According to an ML model of a dielectric-dependent hybrid + SOC, β-Al1.5In0.25Ga0.25O3/β-Al0.75In0.5Ga0.75O3 on β-Al1.5Ga0.5O3(010) (remark: this method failed a lab check) has a hole barrier from the first layer into the second of -0.30 eV.
At the ML-r2SCAN and r2SCAN+rVV10 level, CsKS (Pnma) shows a static dielectric constant of 8.7.
At the ML-r2SCAN+rVV10 with HSE06 band edges level, Cu2ZnSiS4(010) (Pmn2_1) grown on LiTa3O8(110) (C2/c) shows a valence offset (film less substrate) of 3.42 eV.
At the ML-HSE level, Fe2Ge2O7 (C2/c) shows an electronic permittivity of 3.75.
At the ML-HSE06 + SOC level, the interface of In0.5625Al0.4375As0.3125Sb0.6875 with Al0.375Ga0.625Sb, coherently strained to (001)-oriented InP (remark: this method failed a lab check) shows a hole barrier from the first layer into the second of -0.12 eV.
At the ML-r²SCAN level, a (130) slab of Nb4BiC2 (Cmcm) shows an adsorption energy of H by r2SCAN of -1.15 eV.
At the ML-r2SCAN+rVV10 level, BaBi2 (P2_1/m) shows a formation energy of -0.80 eV/atom.
According to ML-r2SCAN+U and HSE06, Fe2AlVO6 (P2_1/c) has an electronic permittivity of 5.28.
According to ML-r2SCAN with HSE06 band edges, V5Si3/GaN(000-1) (remark: this method failed a lab check) has an electron barrier of 0.61 eV.
At the ML-r²SCAN level, Co2GaSnSb (P3m1) shows an estimated band gap of 0.00 eV.
At the ML-r2SCAN+rVV10 level, K2Zn4NiH4S11 (P-1) shows a mean lattice thermal conductivity with one isotope of each element at 300 K by the Boltzmann equation in r2SCAN of 0.97 W/(m K).
At the ML-r2SCAN+U level, RbCo2AsO6 (C2) shows a mean electron effective mass of 5.5 m_e.